BaAl2Si2O8 (space group P4222), (111) surface / ML-r2SCAN+rVV10 / γ_surf: 1.49 J m-2